Crystal, Space group, Theory, B_0 [GPa]
Ca₂Zr₂SnO₈, C2/m, ML-DFT (r2SCAN), 117
Ta₂MnNb₆Pd₃, P6₃, ML-DFT (r2SCAN), 186